# A fitted model's guesses for known or invented materials

Compound  Functional  Remark  Work of separation [J/m²]
Ag(001) bonded to TiN(110)  ML-r²SCAN+rVV10  this method failed a lab check  1.98
Mg(0001) bonded to LaOBr(001)  ML-r²SCAN+rVV10  this method failed a lab check  0.19
W(110) bonded to Sc2O3(110)  ML-r²SCAN+rVV10  this method failed a lab check  1.68
Co(0001) on SiO2(101) (α-cristobalite structure)  ML-r²SCAN+rVV10  this method failed a lab check  0.33
Pt(111) on TaSi2(0001) (C40 structure)  ML-r²SCAN+rVV10  this method failed a lab check  5.23
Ag(111) bonded to ZrSi(210)  ML-r²SCAN+rVV10  this method failed a lab check  2.10
CoAl(110) bonded to CaWO4(001)  ML-r²SCAN+rVV10  this method failed a lab check  0.69
Pd(111) bonded to Pd2Si(11−21)  ML-r²SCAN+rVV10  this method failed a lab check  3.64
Ba(110) bonded to YF3(111)  ML-r²SCAN+rVV10  this method failed a lab check  0.73
Zn(0001) on BeO(11−20) (wurtzite structure)  ML-r²SCAN+rVV10  this method failed a lab check  0.40
Rh(001) on VC(001) (rock salt structure)  ML-r²SCAN+rVV10  this method failed a lab check  3.85
Ag(111) bonded to AlN(11−20)  ML-r²SCAN+rVV10  this method failed a lab check  1.19